Estimates for ideal, clean interfaces

We ran ML-estimated r²SCAN+rVV10 on F-43m SiGe(110) on R-3 CaSnO3(10-14) and found that its interfacial work of separation is 2.14 J/m2.